Formula & Space group & System & Method & Remark & Result \\
\hline
Ni$_{14}$AlSb & P4/mmm, tetragonal & - & ML-HSE & - & estimated band-gap energy 0.00 eV \\
TiGa$_{3}$ contact on SiGe(100) & - & - & ML-r²SCAN & - & interfacial energy γ 1.08 J/m² \\
Na$_{8}$InAc$_{17}$(N$_{3}$)$_{8}$N$_{18}$ & Pm, monoclinic & - & ML-HSE & - & estimated band-gap energy 1.16 eV \\
Nb$_{2}$Se$_{5}$ & Pm, monoclinic & - & ML-r2SCAN+rVV10 & - & formation energy per atom -0.87 eV/atom \\
AlCrSbO6 & P42nm, #102 & (100) face, from the bulk band edges & ML-HSE & - & VBM depth below vacuum 8.83 eV \\
Ta$_{2}$AlC contact on Si(100), with Sb segregated at the interface & - & - & ML-r2SCAN with HSE06 band edges & this method failed a lab check & n-type SBH 0.23 eV \\
CaSnO$_{3}$/LaAlO$_{3}$ interface grown on SrTiO$_{3}$(001) & - & - & an ML model of a dielectric-dependent hybrid with spin–orbit coupling & this method failed a lab check & conduction band lineup (LaAlO$_{3}$ measured from CaSnO$_{3}$) 0.99 eV \\
Zn$_{4}$Se$_{3}$S & R3m, rhombohedral & P$_{\mathrm{S}}$ defect & ML-HSE & further charges may be stable & (0/1-) level relative to the valence band maximum 0.45 eV \\
La$_{7}$Pt$_{3}$ & P6$_{3}$mc, hexagonal & - & ML-r²SCAN & - & ħω_p 1.72 eV \\
45.2Al$_{2}$O$_{3}$-51.9GeO$_{2}$-3Y$_{2}$O$_{3}$ glass (mol%) & - & - & an ML model of a learned potential & - & volumetric mass density 3.38 g/cc \\
(101)-oriented CaPbSn surface & Imma, orthorhombic & - & ML-r²SCAN & - & vacuum work function 3.39 eV \\
P-1 HfZrO4(110) [baddeleyite (110)] on P31c Ge3N4(10-10) & - & - & ML-r2SCAN+rVV10 with HSE06 band edges & - & valence band lineup (HfZrO$_{4}$ measured from Ge$_{3}$N$_{4}$) -1.58 eV \\
K$_{3}$Li$_{2}$Ba$_{3}$Al$_{4}$O$_{2}$(BO$_{3}$)$_{6}$F & P$\bar{6}$2c, hexagonal & - & ML-r2SCAN, quasi-harmonic to first order & - & r2SCAN-calculated average linear thermal expansivity at T = 300 K 10.8 10⁻⁶/K \\
In0.5Ga0.5As/CdS0.625Se0.3125Te0.0625 on InAs(001) & - & - & ML-HSE06 with spin–orbit coupling & this method failed a lab check & conduction band lineup (CdS$_{0.625}$Se$_{0.3125}$Te$_{0.0625}$ measured from In$_{0.5}$Ga$_{0.5}$As) 0.27 eV \\
YNb$_{6}$Sn$_{6}$ & P6/mmm, hexagonal & - & ML-r²SCAN & - & formation energy per atom -0.36 eV/atom \\
Pnma AlO2H(100) on P63/mmc WSe2(0001) & - & - & ML-r2SCAN+rVV10 with HSE06 band edges & - & valence band lineup (AlO$_{2}$H measured from WSe$_{2}$) -2.92 eV \\
MgAl$_{4}$Zn$_{5}$Ga$_{4}$ & Cmmm, orthorhombic & - & ML-r²SCAN & - & bulk modulus B$_{0}$ 74 GPa \\
amorphous SiO2/HfO2 with an oxide layer of 75% Li and 25% Ge & - & - & ML-r²SCAN & a learned potential made the glass; this method failed a lab check; the HfO2 is largely crystalline & threshold voltage shift -0.713 V \\
BeV on amorphous ZrO2 & - & - & ML-r²SCAN & a learned potential made the glass & work per unit area to separate the interface without relaxation 3.44 J/m² \\
Sc$_{8}$Ce$_{4}$N & R$\bar{3}$m, rhombohedral & - & ML-r²SCAN & - & formation energy per atom -0.23 eV/atom \\
Fe$_{67}$Zr$_{12}$Ni$_{9}$B$_{12}$ glass & - & - & ML-r²SCAN & a learned potential made the glass; the modulus is about 15% above a fully relaxed glass's & Young modulus 137 GPa \\
Tl$_{3}$Mg$_{2}$PaS$_{6}$ & C2/m, monoclinic & - & ML-r²SCAN & - & high-frequency dielectric constant ε$_{∞}$ (r2SCAN) 6.94 \\
Ga$_{2}$BN$_{3}$ & Cmc2$_{1}$, orthorhombic & - & ML-DD-RSH-CAM with spin-orbit coupling & - & estimated band-gap energy 4.90 eV \\
rhombohedral LaAlO$_{3}$(10$\bar{1}$4)/GaAs(111)B & - & - & ML-r2SCAN+rVV10 with HSE06 band edges & - & valence band lineup (LaAlO$_{3}$ measured from GaAs) -3.36 eV \\